Read every value below as a machine-learned estimate of what the stated method would give, not as a calculation or measurement. Some random noise has been added.

The surrogate r2SCAN data give the interface segregation energy (lowest-energy interface site minus semiconductor bulk site) for Ga on a host lattice site at the plane of contact between Ru (hcp) and Ge(001) (remark: an idealized interface) as -0.59 eV.
For reference, the surrogate HSE06 binding energy (energy released when two neutral defects form a neutral pair) for zinc-blende GaAs containing Hf substituting for Ga and Se substituting for As as nearest neighbours is 0.4 eV.
For the La5Si3/Si(001) interface with Ge on the Si sublattice (remark: an idealized interface), the surrogate r2SCAN interfacial segregation energy (energy at the preferred interface site, taking the semiconductor interior as zero) is -0.38 eV.
Method: surrogate r2SCAN; property: relaxed work of separation (impurity left on the energetically preferred surface); structure: W(110) on anti-CdI2-type Ta2C(01-11) with 5.7 B atoms per square nanometre trapped beneath the film (remark: not checked against measurements); value: 4.7 J/m2.
As for an interface holding an amount of H equivalent to 1.71 ML between Bi(0001) and corundum-type Al2O3(0001) (remark: this method failed a lab check: a work of adhesion's change between two substrates), the work of separation after relaxation with surrogate r2SCAN+rVV10 comes out at about 0.4 J/m2.
System: one W atom in an interstitial position at the boundary between Si(001) and a film of Nb3Ge (A15) (remark: an idealized interface); functional: surrogate r2SCAN; segregation energy (best interface site versus semiconductor bulk, negative values favour pile-up): -2.99 eV.
If you need the work of separation after relaxation for In(101) bonded to V-ended VB2(0001) (aluminium diboride structure) with H at 1.29 monolayer coverage in between (remark: this method has passed no lab check, and failed one on pairs that react), surrogate r2SCAN+rVV10 gives about 0.8 J/m2.
In surrogate r2SCAN, the best-site segregation energy (interface minus semiconductor interior) associated with Te at a site normally held by Ge where amorphous Lu0.8Nb0.2O1.7 meets Ge(001) (remark: an idealized interface; a learned potential made the glass) is -0.4 eV.
Going by surrogate HSE06, the defect binding energy (pair and separate parts all uncharged, positive means bound) for the 1NN complex of the Te-on-As substitution with Si substituting for As in AlAs should be about 2.10 eV.
The short answer is that the surrogate HSE06 binding energy (cost of moving the two defects far apart, all species neutral) for Al at an interstitial site immediately neighbouring Se substituting for N in cubic BN is -0.2 eV.
With exchange and correlation described by surrogate HSE06, the total neutral-cluster binding energy for the vacancy-dopant cluster Mg2Ga2V in Ge (Fd-3m) is about 3.9 eV.
The table lists the surrogate r2SCAN+rVV10 work of separation for Rh(001)/HfO2(001) (tetragonal zirconia structure) with 7.9e14 atoms/cm² of Mg between film and substrate (remark: this method failed a lab check: a work of adhesion's change between two substrates) as about 1.9 J/m².
Using surrogate HSE06, we find that the incremental interstitial binding energy for Cl at an interstitial site bound to the vacancy-centred B2V cluster in silicon (remark: all defects neutral) is 4.8 eV.
The short answer is that the surrogate HSE06 pair binding energy (energy of the isolated neutral defects minus that of the neutral pair) for the Bi-on-Si substitution as a nearest neighbour of the V_Si defect in SiC (P63mc) is 2.5 eV.
Density functional theory with surrogate HSE06 puts the pair stabilization energy (energy saved by combining two neutral defects into a neutral complex) for orthorhombic Si2N2O with interstitial Mn sitting right next to Au at a site normally held by N at 3.28 eV.
